A fitted model's guesses for known or invented materials (not first-principles results)

| formula | method | remark | formation energy per atom [eV atom⁻¹] |
|---|---|---|---|
| melt-quenched amorphous Ta0.57Zn0.43O1.855 | ML-r2SCAN+rVV10 | a learned potential made the glass | -2.6 |